Calculated results with some random noise added

Q: What does approximate HSE06 hybrid DFT give for a N interstitial defect next to S replacing O in monoclinic hafnium oxide (No. 14) (remark: S_O–N_i(+3) can rearrange into a lower defect; S_O–N_i can rearrange into a lower defect; N_i can rearrange into a lower defect; a level of S_O–N_i may be missing)?
A: The binding energy (S_{O}[2+] + N_{i}[+] ⇌ (S_{O}-N_{i})[3+], positive means attraction) is 0.55 eV.

Q: What does approximate HSE06 hybrid DFT give for diffusion of interstitial Zn in 4H-silicon carbide (doubly positive)?
A: The migration energy barrier E_m parallel to the (0 0 1) plane is 1.28 eV.

Task: estimate the approximate HSE06 hybrid DFT result for S replacing O next to Al replacing Ga in beta-gallium oxide (remark: Al_Ga–S_O(+6) can rearrange into a lower defect; Al_Ga–S_O(+6) may not be converged; the host may rearrange around Al_Ga–S_O(+6); S_O(+4) may not be converged; the host may rearrange around S_O(+4)).
Answer: binding energy (Al_{Ga}[0] + S_{O}[4+] + 2 h⁺ ⇌ (Al_{Ga}-S_{O})[6+], positive means attraction) 0.67 eV